Values estimated by a neural network for materials that may not exist (not first-principles results)

With ML-r2SCAN+rVV10, we obtain for Al2Fe2Se5 (Fddd) (remark: without LO-TO splitting) a highest zone-center phonon frequency of 399 cm⁻¹.